Values estimated by a neural network for known or invented materials (not calculations)

| compound | functional | remark | energy of formation (E_form) [eV per atom] |
|---|---|---|---|
| amorphous Ga14As9Te65Se12 | ML-r²SCAN+D3 | a learned potential made the glass | -0.07 |
| Si0.75Sc0.25O1.18N0.46 glass | ML-DFT (r2SCAN) | a learned potential made the glass | -2.50 |
| amorphous Y53S47 oxide | ML-DFT (r2SCAN) | a learned potential made the glass | -2.99 |
| amorphous Si75Ta25 oxynitride with 39% N | ML-DFT (r2SCAN) | a learned potential made the glass | -2.08 |
| SiO2–Al2O3–Y2O3 glass (64.9 mol% SiO2, 23.6 mol% Al2O3, 11.5 mol% Y2O3) | ML-DFT (r2SCAN) | a learned potential made the glass | -3.14 |
| As22Sb13Se65 glass (at.%) | ML-r²SCAN+D3 | a learned potential made the glass | -0.06 |
| amorphous La49Si31Y20 oxide | ML-DFT (r2SCAN) | a learned potential made the glass | -3.47 |
| Al2O3–GeO2 glass (37.9 mol% Al2O3, 62.1 mol% GeO2) | ML-DFT (r2SCAN) | a learned potential made the glass | -2.63 |